Crystal  Theory  n-SBH [eV]
SnO2-terminated BaSnO3(001) covered by Sb(0001)  ML-r2SCAN+rVV10 with HSE06 band edges  0.13
4H-structured SiC(10−10) covered by Pd(111)  ML-r2SCAN+rVV10 with HSE06 band edges  1.90
YTaO4(010) covered by Sb(0001)  ML-r2SCAN+rVV10 with HSE06 band edges  1.52
NiAl(110) on ScN(001) (rock salt structure)  ML-r2SCAN+rVV10 with HSE06 band edges  -0.22
LaPO4(010) covered by Ca(111)  ML-r2SCAN+rVV10 with HSE06 band edges  1.97
polar orthorhombic hafnia-structured ZrO2(210) covered by Cd(0001)  ML-r2SCAN+rVV10 with HSE06 band edges  1.75
ZnTiO3(10−14) covered by RuAl(110)  ML-r2SCAN+rVV10 with HSE06 band edges  1.38
MgF2(100) covered by Na(110)  ML-r2SCAN+rVV10 with HSE06 band edges  1.20
YF3(111) covered by CuPd(110)  ML-r2SCAN+rVV10 with HSE06 band edges  4.59
MgF2(100) covered by Ba(110)  ML-r2SCAN+rVV10 with HSE06 band edges  1.09
WO3(010) covered by Ta(110)  ML-r2SCAN+rVV10 with HSE06 band edges  -0.17
MgWO4(−111) covered by K(110)  ML-r2SCAN+rVV10 with HSE06 band edges  0.24
quartz-structured GeO2(0001) covered by CoAl(110)  ML-r2SCAN+rVV10 with HSE06 band edges  0.66
SrMoO4(112) covered by Ag(001)  ML-r2SCAN+rVV10 with HSE06 band edges  0.98
Pb-terminated PbTiO3(100) covered by Al(001)  ML-r2SCAN+rVV10 with HSE06 band edges  0.89
ZnF2(110) covered by Tl(0001)  ML-r2SCAN+rVV10 with HSE06 band edges  0.62